Surrogate-model predictions

{"compound": "rock-salt NdSb(100) on top of tetragonal TaAs(001)", "method": "surrogate r²SCAN+rVV10", "work per unit area to separate the interface into two free surfaces [J/m²]": 2.11}
{"compound": "Pbcn FeAl3Si2(001) on P4/mmm CuAu(001)", "method": "surrogate r²SCAN+rVV10", "work per unit area to separate the interface into two free surfaces [J/m²]": 3.64}
{"compound": "fcc Au(100) on top of tetragonal Ir3Si(001)", "method": "surrogate r²SCAN+rVV10", "work per unit area to separate the interface into two free surfaces [J/m²]": 3.29}
{"compound": "trigonal HfS2(0001) on top of orthorhombic InI(010)", "method": "surrogate r²SCAN+rVV10", "work per unit area to separate the interface into two free surfaces [J/m²]": 0.29}
{"compound": "tetragonal MoSi2(101) on top of rhombohedral CaSnF6(11-20)", "method": "surrogate r²SCAN+rVV10", "remark": "this method failed a lab check: work of separation", "work per unit area to separate the interface into two free surfaces [J/m²]": 0.9}
{"compound": "orthorhombic P(010) on top of cubic ZnSe(110)", "method": "surrogate r²SCAN+rVV10", "work per unit area to separate the interface into two free surfaces [J/m²]": 0.23}
{"compound": "tetragonal WSi2(001) on top of cubic LaNi2(100)", "method": "surrogate r²SCAN+rVV10", "work per unit area to separate the interface into two free surfaces [J/m²]": 3.68}
{"compound": "body-centered tetragonal In(001) on top of tetragonal Ti5Si4(101)", "method": "surrogate r²SCAN+rVV10", "work per unit area to separate the interface into two free surfaces [J/m²]": 2.15}
{"compound": "tetragonal Mo5Si3(100) on top of cubic ZrN(100)", "method": "surrogate r²SCAN+rVV10", "work per unit area to separate the interface into two free surfaces [J/m²]": 2.92}
{"compound": "Ag(111) deposited on molybdenum disilicide-structured WSi2(101)", "method": "surrogate r²SCAN+rVV10", "remark": "this method has passed no lab check, and failed one on pairs that react", "reversible work per unit area to separate the interface into two free surfaces [J/m²]": 2.25}
{"compound": "orthorhombic ZrPtGe(100) on top of cubic ZrMo2(100)", "method": "surrogate r²SCAN+rVV10", "work per unit area to separate the interface into two free surfaces [J/m²]": 4.05}
{"compound": "C15 ScNi2(111) on top of TiSi2(001) [Fddd]", "method": "surrogate r²SCAN+rVV10", "work per unit area to separate the interface into two free surfaces [J/m²]": 4.99}